# Predictions of a model fitted to DFT for known or invented materials

With ML-r2SCAN+U, we obtain for As1 Cr2 O6 Tc1 (P1, No. 1) a bulk modulus of 180 GPa.